Q: What does ML-r²SCAN give for a (1 0 0)-oriented surface of Sn₂Au (space group I4/mcm)?
A: The WF is 4.3 eV.

Q: What does ML-r²SCAN+rVV10 with HSE06 band edges give for substitutional Br on the Se site (Br(Se)) in RbBSe₃ (space group P2₁/c) (remark: further charges may be stable)?
A: The (0/-) acceptor level above the valence band is 1.1 eV.

Task: estimate the ML-r²SCAN+rVV10 result for the orthorhombic FeP₂(101)/monoclinic Y₂SiO₅(201̄) interface (remark: this method failed a lab check).
Answer: interfacial work of separation 1.1 J/m²

Q: What does ML-r²SCAN give for melt-quenched amorphous Co₈₇Ti₁₃ (remark: a learned potential made the glass)?
A: The density is 8.3 g/cm^3.

Task: estimate the ML-r²SCAN result for Zn3Pt (space group Pnma).
Answer: plasma frequency 5.5 eV

Q: What does ML-r²SCAN+rVV10 give for the orthorhombic FeAl₃Si₂(110)/orthorhombic Rb₂P₃(011) interface (remark: this method failed a lab check)?
A: The interfacial work of separation is 0.9 J/m².

Q: What does ML-r²SCAN give for Pt₃Sn₄Y₆La₄ (space group P1)?
A: The shear modulus is 29 GPa.

Task: estimate the ML-HSE06 result for substitutional P on the Ge site (P(Ge)) in GeSe (space group Pnma) (remark: further charges may be stable).
Answer: (+/0) donor level above the valence band 1.0 eV

Q: What does ML-r²SCAN with HSE06 band edges give for Pd2Ga on Si(110), with segregated Sr (remark: this method failed a lab check)?
A: The Schottky barrier to the conduction band is 0.6 eV.

Task: estimate the ML-r²SCAN result for the Pd₅In₃–ZnS(001) interface.
Answer: interface energy E_int 1.1 J/m²

Q: What does ML-r²SCAN give for a neutral vacancy on the O sublattice (V(O)) in GaScSiO₅ (space group C2/m) (O-rich)?
A: The E_f is 5.1 eV.

Q: What does ML-r²SCAN, without spin-orbit coupling, over all directions give for SnScS₃ (space group R3̄)?
A: The conduction-band effective mass is 0.7 mₑ.